GaMg3N2 in Pnma by ML-r²SCAN -> Young modulus 162 GPa
Mo8PaTbK8O32 in I-4 by ML-r²SCAN -> Young modulus 45 GPa